Machine-learning estimates, not calculations

{"compound": "cubic Y2O3", "space_group": "Ia-3", "system": "missing Y atom beside Ta substituting for Y", "method": "ML-estimated HSE06", "binding energy associated with Ta_Y(+2) + v_Y(-3) → Ta_Y–v_Y(-1) [eV]": 1.96}
{"compound": "zinc-blende InP", "system": "substitutional Be on the In site adjacent to the S_P substitutional defect", "method": "surrogate HSE06", "Fermi-level-dependent binding energy at the valence band's top [eV]": 0.43}